| formula | space group | theory | interband ε2 (1 eV) |
|---|---|---|---|
| K2PdAg2 | C2/m | ML-r²SCAN | 13 |